Compound & Symmetry & Method & Result \\
\hline
TiNi on diamond(111) & - & ML-DFT-r2SCAN & interface energy 2.49 J m-2 \\
Li5I4Br & P3m1 & ML-r²SCAN+rVV10 & electron effective mass m* 0.43 mₑ \\